Surrogate-model predictions

Within surrogate HSE06, Zn on Ge's site next to a vacancy of Ge in diamond-cubic Ge [Fd-3m] is found to have an E_bind (> 0 is attractive) for neutral pair from neutral constituents of 1.34 eV. Within ML-estimated HSE06, a phosphorus–beryllium defect pair (P_{Si}–Be_{Si}) in alpha-quartz SiO₂ is found to have an E_bind (> 0 is attractive) for neutral pair from neutral constituents of 5.9 eV. A nitrogen–vacancy defect pair (Nᵢ–v_{Hf}) in o-HfO₂ [Pca2₁, No. 29] was studied in ML-estimated HSE06, where its E_bind (> 0 is attractive) for E_F at midgap equals 1.86 eV. A copper–gallium defect pair (Cuᵢ–Ga_{Si}) in 4H-SiC [P6₃mc, No. 186] was studied in surrogate HSE06, where its E_bind (> 0 is attractive) for neutral pair from neutral constituents equals 3.3 eV.